Machine-learning estimates, not calculations

## monoclinic hafnia (#14), oxygen-site nitrogen neighboring a manganese interstitial
estimated HSE06 results
binding energy of the complex (Fermi energy at the conduction band edge, energy cost of separating the pair): -0.06 eV

## Y2O3 (Ia-3), Ni migration by the vacancy mechanism, bixbyite, on Y's site, paired with a vacancy of Y, charge -2
ML-HSE06 results
migration barrier: 2.44 eV

## HfZrO4 (Pc), Ta on Hf's site next to Ta on Hf's site, an ordered alloy
ML-HSE06 results
binding energy of the complex (Ta_Hf[+] + Ta_Hf[+] -> (Ta_Hf-Ta_Hf)[2+], energy cost of separating the pair): 0.01 eV

## monoclinic zirconium dioxide (#14), zirconium-site iron neighboring zirconium-site strontium
ML-predicted HSE06 results
binding energy of the complex (Fe_Zr[2-] + Sr_Zr[2-] -> (Fe_Zr-Sr_Zr)[4-], energy cost of separating the pair): -0.55 eV

## α-quartz silica (#154), oxygen-site phosphorus neighboring oxygen-site sulfur
surrogate HSE06 results
binding energy of the complex (neutral pair from neutral constituents, energy cost of separating the pair): 0.56 eV

## beta-silicon nitride (#176), silicon-site titanium neighboring a carbon interstitial
ML-HSE06 results
binding energy of the complex (Ti_Si[0] + C_i[-] -> (Ti_Si-C_i)[-], energy cost of separating the pair): 1.23 eV

## zinc-blende GaAs (F-43m), Y on Ga's site next to interstitial Cu
ML-predicted HSE06 results
remark: shallow levels aren't counted
trap level E_t − E_v (-/+): 1.33 eV

## cubic magnesium oxide (MgO) (#225), magnesium-site aluminum neighboring magnesium-site phosphorus
estimated HSE06 results
remark: shallow levels aren't counted
trap depth E_c − E_t (-/0): 0.72 eV

## wurtzite gallium nitride (#186), nitrogen-site arsenic neighboring gallium-site molybdenum
ML-estimated HSE06 results
remark: shallow levels aren't counted
trap depth E_c − E_t (2+/3+): 2.44 eV

## 4H-silicon carbide (#186), silicon-site fluorine neighboring carbon-site scandium
estimated HSE06 results
binding energy of the complex (neutral pair from neutral constituents, energy cost of separating the pair): 4.01 eV

## zincite (zinc oxide), oxygen-site fluorine neighboring zinc-site zirconium
estimated HSE06 results
remark: shallow levels aren't counted
trap depth E_c − E_t (+/3+): 0.22 eV

## 2H-tungsten disulfide (#194), sulfur-site arsenic neighboring tungsten-site carbon
ML-HSE06 results
binding energy of the complex (As_S[0] + C_W[0] -> (As_S-C_W)[0], energy cost of separating the pair): 0.89 eV

## silicon-I, silver at a substitutional site neighboring an iron interstitial
ML-predicted HSE06 results
binding energy of the complex (Ag_Si[0] + Fe_i[+] -> (Ag_Si-Fe_i)[+], energy cost of separating the pair): 0.87 eV

## rutile tin dioxide, tin-site indium neighboring tin-site indium
ML-estimated HSE06 results
binding energy of the complex (Fermi energy at the valence band edge, energy cost of separating the pair): 0.33 eV

## zinc-blende cadmium telluride (#216), palladium diffusing interstitially, neutral
estimated r2SCAN results
migration barrier: 0.4 eV

## diamond-cubic germanium, zirconium at a substitutional site neighboring a nickel interstitial
ML-HSE06 results
binding energy of the complex (Zr_Ge[0] + Ni_i[0] -> (Zr_Ge-Ni_i)[0], energy cost of separating the pair): 0.18 eV

## orthorhombic yttrium fluoride (#62), hafnium diffusing interstitially, +2 charge state
ML-predicted r2SCAN results
migration barrier: 1.69 eV

## diamond-cubic carbon (#227), migration of the Al_C–v_C pair, +1 charge state
ML-predicted r2SCAN results
migration barrier: 8.63 eV

## zinc-blende SiGe (F-43m), F on Ge's site next to P on Ge's site, an ordered alloy
ML-HSE06 results
remark: shallow levels aren't counted
trap level E_t − E_v (-/0): 1.03 eV

## monoclinic gallium(III) oxide, oxygen-site sulfur neighboring an oxygen interstitial
estimated HSE06 results
remark: shallow levels aren't counted
trap depth E_c − E_t (4+/5+): 3.73 eV

## Sc2O3 (Ia-3), Mn migration by the interstitial mechanism, bixbyite, charge +3
estimated r2SCAN results
migration barrier: 1.7 eV

## cubic BAs (F-43m), W on B's site next to interstitial Cr
ML-estimated HSE06 results
remark: shallow levels aren't counted
trap level E_t − E_v (0/+): 1.19 eV

## HfSiO4 (I41/amd), Al on Si's site next to Mg on Hf's site
surrogate HSE06 results
remark: shallow levels aren't counted
trap level E_t − E_v (0/+): 0.29 eV

## bixbyite indium(III) oxide, indium-site lutetium neighboring indium-site molybdenum
ML-estimated HSE06 results
binding energy of the complex (Lu_In[0] + Mo_In[3+] -> (Lu_In-Mo_In)[3+], energy cost of separating the pair): 0.09 eV